ML-r2SCAN+rVV10 gives SnInS2 [Cm] an elastic stiffness constant C11 of 60 GPa. ML-r²SCAN gives Co3Ga [Pmmn] an elastic stiffness constant C11 of 301 GPa. ML-r²SCAN gives CaPdAlIr2 [I-4m2] an elastic stiffness constant C11 of 198 GPa. ML-r2SCAN+rVV10 predicts that N2H8SnF6 [P-3m1] has an elastic stiffness constant C11 of 56 GPa. ML-r²SCAN gives PtCuRhMg3Ca3 [P-6] an elastic stiffness constant C11 of 84 GPa. ML-r2SCAN+rVV10 gives Re3BeN6 [Cmc2_1] an elastic stiffness constant C11 of 421 GPa. ML-r²SCAN predicts that Zn17Y2 [R-3m] has an elastic stiffness constant C11 of 183 GPa. ML-r²SCAN predicts that Cd4SeS3 [Cmce] has an elastic stiffness constant C11 of 85 GPa. ML-r²SCAN predicts that Au4MgGe3 [P4/mmm] has an elastic stiffness constant C11 of 118 GPa. ML-r²SCAN gives Al5PdZr [P4/mmm] an elastic stiffness constant C11 of 215 GPa. ML-r²SCAN gives In2Nd2GeSi [Amm2] an elastic stiffness constant C11 of 121 GPa. ML-r²SCAN gives Mn3V3Si2 [R32] an elastic stiffness constant C11 of 287 GPa. ML-r²SCAN predicts that YAlIr [P-62m] has an elastic stiffness constant C11 of 171 GPa. ML-r²SCAN gives Ga4Au3PdBa2 [P-4m2] an elastic stiffness constant C11 of 107 GPa. ML-r²SCAN gives ZnIr4 [I4/m] an elastic stiffness constant C11 of 472 GPa. ML-r²SCAN predicts that InSc [P-1] has an elastic stiffness constant C11 of 116 GPa. ML-r²SCAN predicts that Zn6VAs [P4/mmm] has an elastic stiffness constant C11 of 153 GPa. ML-r²SCAN predicts that Nb5ZrCd4 [P4/mmm] has an elastic stiffness constant C11 of 167 GPa. ML-r2SCAN+U gives Sr2CrCO3F5 [P2_1/c] an elastic stiffness constant C11 of 97 GPa. ML-r²SCAN predicts that SmV2Al20 [Pmm2] has an elastic stiffness constant C11 of 187 GPa. ML-r²SCAN predicts that RuDySi2 [Cmcm] has an elastic stiffness constant C11 of 195 GPa. ML-r²SCAN predicts that InRu4Pd5 [P4/mmm] has an elastic stiffness constant C11 of 368 GPa. ML-r2SCAN+U predicts that Ca3Cr2Si4O14 [C2/c] has an elastic stiffness constant C11 of 196 GPa. ML-r²SCAN gives Y4GaGe8Sb6Au [Pm] an elastic stiffness constant C11 of 118 GPa. ML-r²SCAN predicts that Sc2AcS3 [P-3m1] has an elastic stiffness constant C11 of 147 GPa. ML-r²SCAN predicts that Al2Ga3Fe [P4/mmm] has an elastic stiffness constant C11 of 153 GPa. ML-r²SCAN gives NbRb2OCl5 [I4mm] an elastic stiffness constant C11 of 38 GPa. ML-r2SCAN+U gives Ag2CoVCaF9 [P-31c] an elastic stiffness constant C11 of 92 GPa. ML-r²SCAN predicts that Mn2Pd5Au [Pbam] has an elastic stiffness constant C11 of 215 GPa. ML-r²SCAN predicts that Sr10Ge6F [I-42m] has an elastic stiffness constant C11 of 69 GPa. ML-r²SCAN gives WSr9Si6 [I4/m] an elastic stiffness constant C11 of 70 GPa. ML-r2SCAN+U gives InV3Cr4O12 [Im-3m] an elastic stiffness constant C11 of 377 GPa.